Predictions of a model fitted to DFT:

orthorhombic RbEuBr3 (space group Pnma) by ML-r²SCAN+rVV10 -> electron effective mass 0.41 m0
LaLuMgAl (space group F-43m) by ML-r2SCAN meta-GGA -> K_0 52 GPa
tetragonal Re5Si3 (space group I4/mcm), V_Re^{0} center, Re-rich by ML-r2SCAN meta-GGA -> defect formation energy 0.66 eV
triclinic ordered GeZr0.75Ti0.25O3 (space group P1), Si_Ge center by ML-r²SCAN with HSE06 band edges (remark: further charges may be stable) -> (0/+1) charge transition level above the VBM 2.28 eV
CdS(10-10) with an AuAl2 overlayer by ML-r2SCAN meta-GGA -> areal energy density of the interface 0.46 J m⁻²
orthorhombic Na2TlNbSe4 (space group P212121) by ML-HSEsol -> predicted band gap 2.40 eV
Sc5Se4S (space group I4/m), (110) surface by ML-r²SCAN+rVV10 -> work function Φ 3.00 eV
Hf(0001) contact to MoTe2 monolayer by ML-r²SCAN+rVV10 -> unrelaxed W_sep 1.57 J m⁻²
amorphous Al53Ti33Lu14 oxide by ML-r²SCAN+rVV10 (remark: a learned potential made the glass) -> Young's modulus 136 GPa
non-crystalline Ge–Si–Te–Se (34 at.% Ge, 10 at.% Si, 23 at.% Te and 33 at.% Se) by ML-HSE06 hybrid DFT (remark: a learned potential made the glass) -> predicted band gap excluding tail states 1.71 eV
monoclinic Ba2UNpS6 (space group P21/c) by ML-r²SCAN+rVV10 -> electron effective mass 2.9 m0
tetragonal La2Pd4NiHf3(1 1 2) (space group P-4m2) by ML-r2SCAN meta-GGA -> surface energy per unit area 1.34 J m⁻²